Estimates for ideal, clean interfaces

## cubic TiW(111) [bcc (111)]/cubic CdTe(111)B interface
ML-predicted r2SCAN+rVV10 results
remark: this method failed a lab check: work of separation
work per unit area to separate the interface into two free surfaces: 2.13 J/m²

## tetragonal SrGa4(101)/antifluorite K2S(110) interface
ML-predicted r2SCAN+rVV10 results
remark: this method failed a lab check: work of separation
work per unit area to separate the interface into two free surfaces: 0.79 J/m²

## orthorhombic Ru4Si3(001)/tetragonal ZnGeP2(110) interface
ML-predicted r2SCAN+rVV10 results
remark: this method failed a lab check: work of separation
work per unit area to separate the interface into two free surfaces: 2.55 J/m²

## rhombohedral SbI3(0001)/rhombohedral BaSnF6(11-20) interface
ML-predicted r2SCAN+rVV10 results
work per unit area to separate the interface into two free surfaces: 0.2 J/m²

## fcc Pd(110)/CsCl-type TmTl(110) interface
ML-predicted r2SCAN+rVV10 results
work per unit area to separate the interface into two free surfaces: 3.92 J/m²

## orthorhombic Ti6Ge5(010)/monoclinic Ni3Sn4(100) interface
ML-predicted r2SCAN+rVV10 results
work per unit area to separate the interface into two free surfaces: 2.59 J/m²

## Fm-3m Au(111) on P-31c Ti6O(0001)
ML-predicted r2SCAN+rVV10 results
work per unit area to separate the interface into two free surfaces: 4.66 J/m²

## hexagonal Pt2Si3(10-10)/cubic LaMg(100) interface
ML-predicted r2SCAN+rVV10 results
work per unit area to separate the interface into two free surfaces: 2.97 J/m²